| formula | theory | remark | Φ$_{Bn}$ [eV] |
|---|---|---|---|
| Ti$_{3}$C$_{2}$Cl$_{2}$–1L-GaTe interface | ML-r2SCAN+rVV10 with HSE06 band edges | this method failed a lab check | 1.04 |